All results below come from a machine-learned surrogate that estimates what the named method would give; none is a calculation or measurement. Some random noise has been added.

In the surrogate r2SCAN+rVV10 description of NbN(110) (rock salt structure) covered first with O impurities at 7.3e14 cm⁻² and then with W(110) (remark: this method has passed no lab check, and failed one on pairs that react), the relaxed separation energy per unit area is about 2.3 J/m2.
Applied to the Zr(0001)-on-Ti-ended TiB2(0001) (aluminium diboride structure) interface carrying P at a coverage of 1.17 ML (remark: not checked against measurements), surrogate r2SCAN gives the relaxed adhesion energy (work per area to split the interface, minimized over which surface keeps the impurity) as 3.77 J/m².
In the case of Zn(0001) on Ti-ended Ti2AlC(0001) (211 MAX structure) with 1.8 atoms/nm² of N between them (remark: this method has passed no lab check, and failed one on pairs that react), the relaxed work of separation from surrogate r2SCAN+rVV10 is about 3.06 J/m2.
For a layer of NiAl(110) on a substrate of ZrSi(111) (FeB structure) with Cl at a coverage of 3/4 ML sandwiched between them (remark: not checked against measurements), we find the surrogate r2SCAN relaxed separation work (lower of the values for leaving the impurity on the film or on the substrate) to be about 1.0 J/m².
Question: For the Pd(111)/Pt-ended PtCoO2(0001) (delafossite structure) interface with 4.2 atoms/nm² of H (remark: this method has passed no lab check, and failed one on pairs that react), what is the relaxed adhesion energy (work per area to split the interface, minimized over which surface keeps the impurity) in surrogate r2SCAN+rVV10? Answer: about 4.0 J/m².
For a layer of Cr(110) on a substrate of VSi-ended V3Si(001) (A15 structure) with an amount of Mn equivalent to 0.42 ML sandwiched between them (remark: this method has passed no lab check, and failed one on pairs that react), the surrogate r2SCAN+rVV10 relaxed work of adhesion is about 4.9 J/m2.
The surrogate r2SCAN+rVV10 result for the relaxed work of separation of K(110)/Sc-ended ScB2(0001) (aluminium diboride structure) with 2.7 atoms/nm² of N between film and substrate (remark: this method has passed no lab check, and failed one on pairs that react) is 0.8 J/m².
We consider Cd(0001) in contact with Al2O3(100) (β-gallia structure) across an interface containing 6.1 atoms of N per square nanometre (remark: this method failed a lab check: a work of adhesion's change between two substrates), for which the surrogate r2SCAN+rVV10 relaxed separation work is about 0.48 J/m2.
Our surrogate r2SCAN estimate of the relaxed work of adhesion for the Al(111)-on-calcium hexaboride-type LaB6(111) interface carrying 9.0e14 F atoms per square centimetre (remark: not checked against measurements) is 0.2 J/m².
Within surrogate r2SCAN+rVV10, the relaxed separation work (lower of the values for leaving the impurity on the film or on the substrate) for an overlayer of Pd(111) on ZrO2(110) (polar orthorhombic hafnia structure) with Zr at a dose of 8.1e14 cm^-2 at the buried interface (remark: this method failed a lab check: a work of adhesion's change between two substrates) comes to about 2.0 J/m².
Density functional theory with surrogate r2SCAN puts the relaxed work of separation for the Zr(0001)-on-FeB-type TiSi(110) interface carrying Si at a dose of 6.7e14 cm^-2 (remark: not checked against measurements) at 3.11 J/m².
Method: surrogate r2SCAN; property: film-substrate work of separation (including relaxation, with the impurity remaining on the surface where it is more stable); structure: Ag(001) on wurtzite-type ZnO(10-10) with Cl at 1/4 monolayer coverage between them (remark: not checked against measurements); value: 0.42 J/m².
Estimated separation energy per unit area (after relaxation, impurity kept on the side that minimizes the energy) for ζ-Fe2N-type W2C(111) coated with Mo(110), with 6.1e14 atoms/cm² of O at the boundary (remark: this method has passed no lab check, and failed one on pairs that react) (surrogate r2SCAN+rVV10): 3.1 J/m2.
